Rough figures, taken from calculations and perturbed at random.

The short answer is that the approximate HSE06 binding energy of the complex (energy cost of separating the pair) for neutral pair from neutral constituents for As on Si's site next to S on O's site in alpha-quartz SiO2 (P3221) is about 0.73 eV.
Within approximate HSE06, the binding energy of the complex (energy cost of separating the pair) for neutral pair from neutral constituents for a titanium-for-silicon substitution adjacent to a germanium-for-silicon substitution in beta-Si3N4 comes to about -0.46 eV.
In this work, the binding energy of the complex (energy cost of separating the pair) for neutral pair from neutral constituents for a zinc-for-indium substitution adjacent to a zinc-for-indium substitution in InP (remark: the host may rearrange around Zn_In–Zn_In(0)) at the approximate HSE06 level is about 0.50 eV.
In this work, the binding energy of the complex (energy cost of separating the pair) for neutral pair from neutral constituents for a vacancy on the hafnium sublattice adjacent to a fluorine-for-oxygen substitution in hafnon (HfSiO4) at the approximate HSE06 level is about 6.1 eV.
Approximate HSE06 predicts the binding energy of the complex (energy cost of separating the pair) for neutral pair from neutral constituents for a vacancy adjacent to a substitutional oxygen atom in diamond (C) to be 5.30 eV.
In the case of a rhenium-for-tungsten substitution adjacent to a chlorine-for-selenium substitution in 2H-WSe2 (remark: the donor level of Re_W is probably too deep), the binding energy of the complex (energy cost of separating the pair) for neutral pair from neutral constituents from approximate HSE06 is 0.47 eV.
The approximate HSE06 prediction for the binding energy of the complex (energy cost of separating the pair) for neutral pair from neutral constituents of a hydrogen interstitial adjacent to a sulfur-for-phosphorus substitution in InP is 0.84 eV.
Property: binding energy of the complex (energy cost of separating the pair) for neutral pair from neutral constituents; system: a vacancy on the sulfur sublattice adjacent to a vacancy on the sulfur sublattice in molybdenite (MoS2) (P6_3/mmc); approximate HSE06 value: about 0.1 eV.
Within the approximate HSE06 approximation, the binding energy of the complex (energy cost of separating the pair) for neutral pair from neutral constituents for Al on Si's site next to La on Zr's site in ZrSiO4 (I41/amd) takes the value about 0.69 eV.
